# A fitted model's guesses for known or invented materials (not simulated directly)

CeTiIr4S6O28 (No. 2) by ML-DFT (r2SCAN) => bulk modulus B 72 GPa
Ti2Pd2Ni3 (C2/m) by ML-DFT (r2SCAN) => bulk modulus B 191 GPa
Li3NbSe4 (No. 215) by ML-r2SCAN+rVV10 => bulk modulus B 13.0 GPa
Y4Rh2CuGa (No. 12) by ML-DFT (r2SCAN) => bulk modulus B 83 GPa
Nb10Po2Se5S3Br10 (No. 2) by ML-DFT (r2SCAN) => bulk modulus B 26.5 GPa
CdBaO2(OZn)2 (No. 12) by ML-r2SCAN+rVV10 => bulk modulus B 104 GPa
CdZnIn4O8 (No. 44) by ML-DFT (r2SCAN) => bulk modulus B 155 GPa
NiPtSn4 (No. 123) by ML-DFT (r2SCAN) => bulk modulus B 100 GPa
ScAg2Sn (No. 129) by ML-DFT (r2SCAN) => bulk modulus B 86 GPa
Hg(NH2)Cl (No. 51) by ML-r2SCAN+rVV10 => bulk modulus B 29.3 GPa
Zr3GaC2 (No. 194) by ML-DFT-PBEsol => bulk modulus B 156 GPa
BaWSe4 (P21/c) by ML-r2SCAN+rVV10 => bulk modulus B 27.3 GPa
IrNi2Pd (P4/mmm) by ML-DFT (r2SCAN) => bulk modulus B 233 GPa
MnNi2In3 (No. 123) by ML-DFT (r2SCAN) => bulk modulus B 106 GPa
NiRh9Ir2 (No. 123) by ML-DFT (r2SCAN) => bulk modulus B 290 GPa
Cs3SrLu3Mg2Se9 (No. 63) by ML-r2SCAN+rVV10 => bulk modulus B 36.8 GPa
Zr7InGa2Cu6Ru6 (No. 187) by ML-DFT (r2SCAN) => bulk modulus B 167 GPa
Rh2VGe (No. 63) by ML-DFT (r2SCAN) => bulk modulus B 210 GPa
K3Zr2VS4O4 (P-1) by ML-r2SCAN+rVV10 => bulk modulus B 36.5 GPa
YTaCo4B4 (No. 123) by ML-DFT (r2SCAN) => bulk modulus B 217 GPa
Rb3PdH5 (No. 127) by ML-r2SCAN+rVV10 => bulk modulus B 17.0 GPa
Cs8Cu16PaV7Se32 (P1) by ML-r2SCAN+rVV10 => bulk modulus B 22.9 GPa
Ac3Sn6Te14S3 (No. 63) by ML-DFT-PBEsol => bulk modulus B 33.7 GPa
SrAl5GaTe10 (No. 160) by ML-r2SCAN+rVV10 => bulk modulus B 26.5 GPa